compound, method, remark, n-type barrier height [eV]
monolayer MoSe2 on Mo(111), ML-r²SCAN+rVV10 with HSE06 band edges, this method failed a lab check, 0.7